Estimates for ideal, clean interfaces

* orthorhombic BaNb2O6 (010)/monoclinic HfSe3 (001): surrogate r²SCAN+rVV10 work of separation (WoS) 0.3 J/m²
* cuprite Cu2O (110)/tetragonal MnO2 (100): surrogate r²SCAN+rVV10 work of separation (WoS) 1.4 J/m²
* Pnma Cr3C2(001) on P63/mmc Ru(10-10): surrogate r²SCAN+rVV10 work of separation (WoS) 5.7 J/m²
* Mn5Si3-type Ti5Si3 (10-10)/monoclinic Lu2WO6 (001): surrogate r²SCAN+rVV10 (remark: this method failed a lab check: work of separation) work of separation (WoS) 3.5 J/m²
* γ-Ni (100)/orthorhombic NiGe (011): surrogate r²SCAN+rVV10 work of separation (WoS) 3.2 J/m²
* orthorhombic CaAg (010)/orthorhombic Cr3C2 (001): surrogate r²SCAN+rVV10 work of separation (WoS) 2.1 J/m²
* Os (0001) on top of Si-terminated Ti3SiC2 (0001): surrogate r²SCAN+rVV10 (remark: this method has passed no lab check, and failed one on pairs that react) interfacial cleavage energy 4.6 J/m²
* hexagonal TaSi2 (10-10)/orthorhombic GeSe (100): surrogate r²SCAN+rVV10 (remark: this method failed a lab check: work of separation) work of separation (WoS) 1.6 J/m²
* C2/c GdNbO4(110) on R-3m MgAl2Se4(0001): surrogate r²SCAN+rVV10 work of separation (WoS) 0.3 J/m²
* rutile-type IrO2 (100)/orthorhombic BaSiN2 (010): surrogate r²SCAN+rVV10 (remark: this method failed a lab check: work of separation) work of separation (WoS) 1.4 J/m²
* skutterudite CoSb3 (110)/cubic ScAuSn (110): surrogate r²SCAN+rVV10 work of separation (WoS) 2.2 J/m²
* cubic SrTl (111)/tetragonal Sn (101): surrogate r²SCAN+rVV10 work of separation (WoS) 1.3 J/m²
* orthorhombic CaAg (010)/tetragonal NbP (103): surrogate r²SCAN+rVV10 work of separation (WoS) 1.7 J/m²
* MgCu2-type YPt2 (100)/orthorhombic Ru2Si (001): surrogate r²SCAN+rVV10 work of separation (WoS) 3.4 J/m²
* Pm-3m NdZn(100) on P6/mmm YCu5(0001): surrogate r²SCAN+rVV10 work of separation (WoS) 2.7 J/m²
* tetragonal Ba2Nb5O9 (001)/tetragonal CdSnP2 (100): surrogate r²SCAN+rVV10 (remark: this method failed a lab check: work of separation) work of separation (WoS) 0.9 J/m²
* P21/m ZrTe3(001) on P-3m1 BaMg2Sb2(0001): surrogate r²SCAN+rVV10 (remark: this method failed a lab check: work of separation) work of separation (WoS) 0.5 J/m²
* orthorhombic Zr2Se (110)/tetragonal NbTe4 (100): surrogate r²SCAN+rVV10 work of separation (WoS) 2.3 J/m²
* tetragonal AgTaF6 (001)/cubic SrSe (100): surrogate r²SCAN+rVV10 work of separation (WoS) 0.9 J/m²
* rhombohedral perovskite LaCuO3 (01-12)/defect chalcopyrite ZnAl2Se4 (001): surrogate r²SCAN+rVV10 (remark: this method failed a lab check: work of separation) work of separation (WoS) 2 J/m²
* NaCl-type TbAs (100)/rhombohedral NiS (10-11): surrogate r²SCAN+rVV10 work of separation (WoS) 1.2 J/m²
* CaCu5-type YCo5 (11-21)/rutile-type RuO2 (110): surrogate r²SCAN+rVV10 work of separation (WoS) 3.4 J/m²
* W (110) on top of Ni2B (112): surrogate r²SCAN+rVV10 (remark: this method has passed no lab check, and failed one on pairs that react) interfacial cleavage energy 5.1 J/m²
* NaCl-type NaI (100)/orthorhombic P (010): surrogate r²SCAN+rVV10 work of separation (WoS) 0.3 J/m²
* Pd(111) on Ga2O3(11−20) (corundum structure): surrogate r²SCAN+rVV10 (remark: this method failed a lab check: a work of adhesion's change between two substrates) interfacial cleavage energy 1.5 J/m²
* Pm-3m LaB6(111) on Fm-3m VN(100): surrogate r²SCAN+rVV10 work of separation (WoS) 1.3 J/m²
* P63/m Ti3Se4(10-10) on Pm-3m SmRh(100): surrogate r²SCAN+rVV10 work of separation (WoS) 2.4 J/m²
* face-centered cubic Pb (100)/B3 BeTe (100): surrogate r²SCAN+rVV10 (remark: this method failed a lab check: work of separation) work of separation (WoS) 0.6 J/m²
* hexagonal LiPd (10-11)/L12 ScRh3 (100): surrogate r²SCAN+rVV10 work of separation (WoS) 3.2 J/m²
* cubic Laves phase YRh2 (111)/cubic SiC2N4 (111): surrogate r²SCAN+rVV10 (remark: this method failed a lab check: work of separation) work of separation (WoS) 2.1 J/m²
* cubic LaSb (100)/antifluorite Na2O (111): surrogate r²SCAN+rVV10 (remark: this method failed a lab check: work of separation) work of separation (WoS) 0.6 J/m²
* hexagonal BaAg5 (0001)/hexagonal TaS2 (0001): surrogate r²SCAN+rVV10 work of separation (WoS) 1.7 J/m²